Machine-learning estimates, not calculations

crystal, symmetry, system, functional, remark, result
hexagonal gallium nitride, -, defect pair of substitutional titanium on the gallium site and fluorine in an interstitial position, ML-estimated HSE06 hybrid DFT, -, binding energy (positive if they attract) (Fermi level at mid-gap) 0.97 eV
zircon-type hafnium silicate, -, defect pair of substitutional zirconium on the silicon site and chlorine in an interstitial position, estimated HSE06 hybrid DFT, shallow levels aren't counted, transition level above valence band (-1/-3) 6.83 eV
diamond cubic silicon, Fd-3m, defect pair of silver on a lattice site and iron in an interstitial position, ML-estimated HSE06 hybrid DFT, -, binding energy (positive if they attract) (Ag_Si(0) + Fe_i(+1) → Ag_Si–Fe_i(+1)) 0.87 eV
alpha-alumina, R-3c, defect pair of substitutional tin on the aluminum site and substitutional titanium on the aluminum site, estimated HSE06 hybrid DFT, -, binding energy (positive if they attract) (Sn_Al(0) + Ti_Al(0) → Sn_Al–Ti_Al(0)) 0.56 eV
germanium-I, -, defect pair of silicon on a lattice site and potassium in an interstitial position, surrogate HSE06 hybrid DFT, -, binding energy (positive if they attract) (Fermi level at mid-gap) 0.03 eV
fluorite calcium fluoride, -, defect pair of substitutional silicon on the calcium site and a fluorine interstitial, ML-estimated HSE06 hybrid DFT, -, binding energy (positive if they attract) (Si_Ca(+2) + F_i(0) → Si_Ca–F_i(+2)) 0.43 eV
monoclinic gallium oxide, -, defect pair of substitutional nitrogen on the oxygen site and substitutional scandium on the gallium site, ML-estimated HSE06 hybrid DFT, shallow levels aren't counted, transition level above valence band (+4/+2) 0.77 eV
Y2O3, Ia-3, "Se migration by the interstitial mechanism, bixbyite, charge +4", ML-predicted r2SCAN meta-GGA, -, migration barrier 2.06 eV
tetragonal SrTiO3, I4/mcm, Fe on Ti's site next to Zr on Sr's site, ML-HSE06 hybrid DFT, -, binding energy (positive if they attract) (Fe_Ti(-1) + Zr_Sr(+2) → Fe_Ti–Zr_Sr(+1)) 0.11 eV
IGZO, P2/m, "defect pair of substitutional magnesium on the zinc site and substitutional rhenium on the gallium site, chemically ordered alloy", estimated HSE06 hybrid DFT, shallow levels aren't counted, transition level above valence band (+1/0) 2.88 eV
cuprous oxide, Pn-3m, defect pair of substitutional arsenic on the oxygen site and substitutional lanthanum on the copper site, ML-estimated HSE06 hybrid DFT, -, binding energy (positive if they attract) (As_O(-1) + La_Cu(+1) → As_O–La_Cu(0)) 0.94 eV
HZO, Pc, "defect pair of substitutional lithium on the hafnium site and fluorine in an interstitial position, chemically ordered alloy", ML-predicted HSE06 hybrid DFT, -, binding energy (positive if they attract) (Li_Hf(0) + F_i(0) → Li_Hf–F_i(0)) 1.75 eV